Zr5Ge3N8 [R-3m] was studied in ML-r2SCAN meta-GGA, where its energy of formation equals -1.10 eV per atom.
triclinic Rb2CdCu3S12 [P-1] was studied in ML-r2SCAN+U, where its energy of formation equals -0.46 eV per atom.
Within ML-DFT (PBEsol), Si5N4 [I4/m] is found to have an energy of formation of -0.78 eV per atom.
orthorhombic Zr4PtPd [Cmmm] was studied in ML-r2SCAN meta-GGA, where its energy of formation equals -0.63 eV per atom.
MgSb2Te [P-1] was studied in ML-DFT (PBEsol), where its energy of formation equals -0.25 eV per atom.
monoclinic Cu2AuF8 [C2/m] was studied in ML-r2SCAN+U, where its energy of formation equals -1.48 eV per atom.
Within ML-r2SCAN meta-GGA, Nb2VRh5 [Pbam] is found to have an energy of formation of -0.52 eV per atom.
orthorhombic Sr2YMnO5 [Cmc2_1] was studied in ML-r2SCAN+U+rVV10, where its energy of formation equals -3.05 eV per atom.